Surrogate-model predictions

Crystal & Theory & Remark & Work of separation [J/m²] \\
\hline
zinc blende-structured BN(110) covered by Ba(110) & ML-predicted r2SCAN+rVV10 & this method failed its lab check & 1.34 \\
Fe2B(001)/Bi2Ir2O7(100) interface & ML-predicted r2SCAN+rVV10 & - & 2.55 \\
V8N(100)/trigonal La2O3(01-11) interface & ML-predicted r2SCAN+rVV10 & this method failed a lab check: work of separation & 1.69 \\
P21/m Pt6Si5(001) on I4/mcm W5Si3(101) & ML-predicted r2SCAN+rVV10 & - & 3.51 \\
Sr2Nb5O9(001)/SrHg(110) interface & ML-predicted r2SCAN+rVV10 & - & 1.11 \\
CaMoO4(112) covered by Pd(111) & ML-predicted r2SCAN+rVV10 & this method failed a lab check: a work of adhesion's change between two substrates & 0.81 \\
TiRe(100)/BaNiF6(11-20) interface & ML-predicted r2SCAN+rVV10 & this method failed a lab check: work of separation & 5.02 \\
Nb3Ge(100)/FePt(100) interface & ML-predicted r2SCAN+rVV10 & - & 4.48 \\
I4/m Nb4N5(100) on P42/ncm AuI(001) & ML-predicted r2SCAN+rVV10 & this method failed a lab check: work of separation & 0.94 \\
P63/mmc ZrNi3(0001) on P6/mmm ThIr5(0001) & ML-predicted r2SCAN+rVV10 & - & 5.39 \\
Fm-3m LaSb(100) on Pna21 MgSiN2(100) & ML-predicted r2SCAN+rVV10 & this method failed a lab check: work of separation & 1.1 \\
V(100)/AgGaSe2(101) interface & ML-predicted r2SCAN+rVV10 & this method failed a lab check: work of separation & 2.75 \\